Estimates, from a fitted model

For each compound: ML-estimated bulk modulus [GPa]; ML-estimated atomic volume [Å³]; ML-estimated melting temperature [K]; ML-estimated formation enthalpy [eV/atom]
H$_{3}$O | 6.7, 8.55, 160, -0.71
MnO$_{6}$W$_{2}$ | 178, 11.49, 1700, -2.18
sodium europium iron arsenide NaEuFe$_{4}$As$_{4}$ | 56, 17.85, 1300, -0.49
barium platinum titanium oxide Ba$_{2}$PtTiO$_{6}$ | 136, 13.36, 2000, -2.61
Pb-Al compound Pb$_{0.2}$Al$_{0.8}$ | 63, 20.3, 730, 0.05
Yb-Tm-Ag compound YbTm$_{4}$Ag | 41.9, 30.0, 1200, -0.15
CsF$_{8}$MnRb$_{3}$ | 27.2, 18.87, 900, -2.93
Hf-Bi compound Hf$_{5}$Bi$_{3}$ | 99, 23.2, 1900, -0.41
titanium palladium oxide Ti$_{3}$PdO | 184, 13.63, 1800, -1.43
ytterbium ruthenium phosphide YbRu$_{4}$P$_{12}$ [Im$\bar{3}$, cubic] | 174, 15.10, 1700, -0.66
iron fluoride Fe$_{8}$F$_{3}$ | 120, 11.72, 1300, -0.83
lanthanum manganese gallium oxide LaMn$_{0.9}$Ga$_{0.1}$O$_{3}$ | 137, 12.11, 2000, -2.97
lead iodide PbI$_{4}$ | 10.8, 44.2, 520, -0.32
ClN$_{3}$O$_{4}$Pr$_{6}$ | 101, 17.72, 1900, -2.82
BaBi$_{2}$O$_{12}$S$_{2}$Ti | 65, 13.98, 1200, -2.04
indium titanium sulfide In$_{0.43}$Ti$_{0.57}$S$_{2}$ | 43.5, 20.9, 1200, -1.10